Surrogate-model predictions

| Compound | Theory | Remark | Result |
|---|---|---|---|
| P4/mmm NbIr(100) on Pnma GeS(100) | ML-predicted r2SCAN+rVV10 | this method failed a lab check: work of separation | ideal work of separation (W_sep) 3.17 J m-2 |
| P4/mmm CoPt(100) on P6/mmm YGa2(0001) | ML-predicted r2SCAN+rVV10 | - | ideal work of separation (W_sep) 4.21 J m-2 |
| NiSi2 (111) [Fm-3m] covered by La (0001) [P63/mmc] | ML-predicted r2SCAN+rVV10 | - | ideal work of separation (W_sep) 3.26 J m-2 |
| MnPt (001) [P4/mmm] covered by HoHg (100) [Pm-3m] | ML-predicted r2SCAN+rVV10 | - | ideal work of separation (W_sep) 3.2 J m-2 |
| BaAl2O4 (0001) [P6322] covered by SrPd5 (10-10) [P6/mmm] | ML-predicted r2SCAN+rVV10 | this method failed a lab check: work of separation | ideal work of separation (W_sep) 1.55 J m-2 |
| Sn (100) [I41/amd] covered by Ti2AlC (0001) [P63/mmc] | ML-predicted r2SCAN+rVV10 | - | ideal work of separation (W_sep) 3.28 J m-2 |
| NiSi (111) [Pnma] covered by Cu2SnTe3 (121) [Imm2] | ML-predicted r2SCAN+rVV10 | - | ideal work of separation (W_sep) 1.78 J m-2 |
| P63/mmc AuSn(0001) on P63/mmc PtSb(10-10) | ML-predicted r2SCAN+rVV10 | - | ideal work of separation (W_sep) 1.5 J m-2 |
| CuPd (110) on Si-terminated Ti3SiC2 (0001) (312 MAX structure) | ML-predicted r2SCAN+rVV10 | this method has passed no lab check, and failed one on pairs that react | separation work 4.07 J m-2 |
| K (110) on Sc2Si2O7 (110) (thortveitite structure) | ML-predicted r2SCAN+rVV10 | this method failed a lab check: a work of adhesion's change between two substrates | separation work 0.51 J m-2 |
| P-3m1 PtTe2(0001) on I4/mmm SnF4(001) | ML-predicted r2SCAN+rVV10 | this method failed a lab check: work of separation | ideal work of separation (W_sep) 0.24 J m-2 |
| ScSb (100) [Fm-3m] covered by CaTi2O4 (001) [Cmcm] | ML-predicted r2SCAN+rVV10 | - | ideal work of separation (W_sep) 1.22 J m-2 |
| Ce(001) on Al2O3(100) (β-gallia structure) | ML-predicted r2SCAN+rVV10 | this method failed a lab check: a work of adhesion's change between two substrates | separation work 0.93 J m-2 |
| Cu (001) on RhSi (110) (FeSi structure) | ML-predicted r2SCAN+rVV10 | this method has passed no lab check, and failed one on pairs that react | separation work 2.94 J m-2 |
| B (11-20) [R-3m] covered by YB6 (110) [Pm-3m] | ML-predicted r2SCAN+rVV10 | this method failed a lab check: work of separation | ideal work of separation (W_sep) 2.5 J m-2 |
| C (0001) [P63/mmc] covered by Ta (100) [Im-3m] | ML-predicted r2SCAN+rVV10 | - | ideal work of separation (W_sep) 1.54 J m-2 |